* amorphous Mg44Ni42B14 oxide: ML-r²SCAN+rVV10 (remark: a learned potential made the glass) ρ 3.8 g/cm3
* a-Pb₀.₄₈Si₀.₂Se₀.₃₂: ML-r²SCAN+rVV10 (remark: a learned potential made the glass) ρ 6.5 g/cm3
* amorphous Ni₀.₇₁B₀.₁₅P₀.₁₄ alloy: ML-r²SCAN (remark: a learned potential made the glass) ρ 7.9 g/cm3
* a-Ti₀.₄₁As₀.₂₂Se₀.₃₇: ML-r²SCAN+rVV10 (remark: a learned potential made the glass) ρ 4.7 g/cm3
* a-Sn₀.₃₁In₀.₂₇Ga₀.₂₂B₀.₂O₁.₆₅₅: ML-r²SCAN+rVV10 (remark: a learned potential made the glass) ρ 5.8 g/cm3
* a-Sn₀.₀₄Ge₀.₂₄Se₀.₄S₀.₃₂: ML-r²SCAN+rVV10 (remark: a learned potential made the glass) ρ 3.6 g/cm3
* a-Ni₀.₅₂Fe₀.₀₇B₀.₄₁: ML-r²SCAN (remark: a learned potential made the glass) ρ 7.5 g/cm3
* a-Sc₀.₆₉Ga₀.₁₂S₀.₁₉: ML-r²SCAN+rVV10 (remark: a learned potential made the glass) ρ 3.6 g/cm3
* a-Ta₀.₃₇As₀.₀₄Se₀.₁₆S₀.₄₃: ML-r²SCAN+rVV10 (remark: a learned potential made the glass) ρ 7.9 g/cm3
* a-Zn₀.₇₃P₀.₂₂N₀.₀₅: ML-r²SCAN (remark: a learned potential made the glass) ρ 5.5 g/cm3
* a-In₀.₁₁Ge₀.₁₄Te₀.₃₄Se₀.₄₁: ML-r²SCAN+rVV10 (remark: a learned potential made the glass) ρ 5.1 g/cm3
* a-HfBaOxNy (Hf:Ba = 61:39, O:N = 89:11): ML-r²SCAN+rVV10 (remark: a learned potential made the glass) ρ 7.5 g/cm3